Estimates for ideal, clean interfaces

ML-estimated r2SCAN+rVV10 gives tetragonal HgI₂(001) grown on monoclinic As₂S₃(010) an ideal work of separation (W_sep) of 0.21 J/m2.
ML-estimated r2SCAN+rVV10 gives Pnma ZrPtGe(001) on Cmcm HfTe5(010) an ideal work of separation (W_sep) of 1.2 J/m2.
ML-estimated r2SCAN+rVV10 gives orthorhombic GeF₂(101) grown on antifluorite K₂S(111) an ideal work of separation (W_sep) of 0.8 J/m2.
ML-estimated r2SCAN+rVV10 predicts that tetragonal TiH₂(101) grown on tetragonal ZnGa₂Se₄(001) (remark: this method failed a lab check: work of separation) has an ideal work of separation (W_sep) of 1.09 J/m2.
ML-estimated r2SCAN+rVV10 predicts that orthorhombic Bi₂O₂S(110) grown on emplectite BiCuS₂(001) has an ideal work of separation (W_sep) of 0.53 J/m2.
ML-estimated r2SCAN+rVV10 predicts that cubic LuRh₂(111) grown on fcc Ac(111) has an ideal work of separation (W_sep) of 3.5 J/m2.
ML-estimated r2SCAN+rVV10 predicts that Ti(0001)/RuSi(110) (remark: this method has passed no lab check, and failed one on pairs that react) has a separation work of 4.54 J/m2.
ML-estimated r2SCAN+rVV10 predicts that hexagonal Zr₅Ge₃(0001) grown on orthorhombic Ag₂BaSnS₄(100) (remark: this method failed a lab check: work of separation) has an ideal work of separation (W_sep) of 2.34 J/m2.
ML-estimated r2SCAN+rVV10 predicts that P63/mmc CuS(0001) on Fm-3m Al(110) has an ideal work of separation (W_sep) of 1.63 J/m2.
ML-estimated r2SCAN+rVV10 predicts that trigonal Ta₂C(10-10) grown on fcc Au(110) has an ideal work of separation (W_sep) of 4.41 J/m2.
ML-estimated r2SCAN+rVV10 gives rhombohedral InF₃(01-12) grown on hexagonal K₃Sb(0001) an ideal work of separation (W_sep) of 0.99 J/m2.
ML-estimated r2SCAN+rVV10 predicts that trigonal CaMg₂Sb₂(0001) grown on rhombohedral AlF₃(0001) has an ideal work of separation (W_sep) of 1.1 J/m2.